AgPdF5 (Pm, No. 6) was studied in ML-r2SCAN+U and HSE06, where its static dielectric constant κ equals 7.2.

Ca5Nb4O15 (P-3c1) was studied in ML-r2SCANh, where its static dielectric constant κ equals 48.2.

CsTaWO6 (Imma, No. 74) was studied in ML-r²SCAN, where its static dielectric constant κ equals 58.0.

Within ML-r²SCAN, SrInGe4N7 (P63mc, No. 186) is found to have a static dielectric constant κ of 15.8.